Estimates from a network trained on simulations for real and hypothetical materials (not calculations)

We ran ML-DFT-r2SCAN on ZrMo3 [P4/mmm] and found that its spin-orbit-corrected formation energy per atom is 0.0 eV atom⁻¹.
When Sr2LiIr2 [Immm] is calculated with ML-DFT-r2SCAN, the Pugh ratio (K/G) is 2.1.